ML estimates for real and hypothetical materials (not first-principles results).

Fm-3m LiCl(100) on P21/c Ba2TiO4(001) | ML-r2SCAN+rVV10 with HSE06 band edges | valence offset (film less substrate): -1.07 eV
Cs<sub>2</sub>(SH)I (#11) | ML-r2SCAN+rVV10 | hole mass: 4.6 m_e
non-crystalline Ga<sub>29.2</sub>Al<sub>6.6</sub>Mg<sub>5.3</sub>O<sub>58.9</sub> | an ML model of a learned potential | density: 3.93 g/cm³
H<sub>17</sub>C<sub>18</sub>N<sub>2</sub>ClO<sub>3</sub> (#14) | ML-HSE06 hybrid DFT | energy of formation: -0.15 eV/atom
non-crystalline Hf<sub>17.4</sub>Ti<sub>9</sub>Al<sub>8.3</sub>O<sub>65.3</sub> | ML-r2SCAN with HSE06's shift (remark: a learned potential made the glass; this method failed a lab check) | predicted Tauc gap: 4.30 eV
Se in Cu at 500 K | ML-r2SCAN meta-GGA | free energy of segregation to grain boundaries: -0.83 eV
non-crystalline Zn<sub>17.3</sub>Sn<sub>16.1</sub>Al<sub>6.8</sub>O<sub>59.8</sub> | ML-r2SCAN+rVV10 (remark: a learned potential made the glass) | density: 5.76 g/cm³
Y<sub>2</sub>Ta<sub>5</sub>Ga<sub>4</sub> (#66) | ML-r2SCAN meta-GGA | plasma frequency: 2.97 eV
non-crystalline Ca<sub>17.6</sub>La<sub>16.3</sub>Ga<sub>6</sub>Hf<sub>3</sub>O<sub>57.1</sub> | ML-r2SCAN+rVV10 (remark: a learned potential made the glass) | formation energy: -3.25 eV/atom
Pna21 CdP2(100) on F-43m GaN(110) | ML-r2SCAN+rVV10 with HSE06 band edges | valence offset (film less substrate): 1.09 eV
AuSn<sub>4</sub>(110) contact on TiO<sub>2</sub>(100) [P4<sub>2</sub>/mnm] | ML-r2SCAN+rVV10 with HSE06 band edges (remark: this method failed a lab check) | electron barrier: 0.43 eV
RbTlWSe4 (P41) | ML-r2SCAN meta-GGA | static permittivity: 11.2